Predictions of a model fitted to DFT for possibly hypothetical materials

tetragonal V2Ba4Se10N5 in I4/m / ML-r2SCANh / electronic permittivity: 5.70
monoclinic NbYO4 in C2/c / ML-HSE / electronic permittivity: 4.25
triclinic Sn3Zr2Mg6HfAs8N4 in P-1 / ML-r²SCAN / electronic permittivity: 12.5
Sr2SiO4 in Cmc21 / ML-r2SCAN0 / electronic permittivity: 2.99